Calculated results with some random noise added

[approximate HSE06 hybrid DFT] α-quartz silicon dioxide (space group P3₂21, trigonal), (C_{O} + P_{Si}) complex (remark: C_O–P_Si(-1) is lower with its parts further apart): (0/-1) defect level above the top of the valence band = 4.6 eV
[approximate HSE06 hybrid DFT] sapphire (aluminium oxide), (C_{Al} + C_{Al}) complex (remark: C_Al–C_Al(-4) may not be converged): (-2/-4) defect level above the top of the valence band = 6.37 eV
[approximate HSE06 hybrid DFT] m-hafnium dioxide, (S_{O} + Ti_{Hf}) complex (remark: S_O–Ti_Hf(+6) may not be converged; the host may rearrange around S_O–Ti_Hf(+6)): (+6/+4) defect level above the top of the valence band = 1.1 eV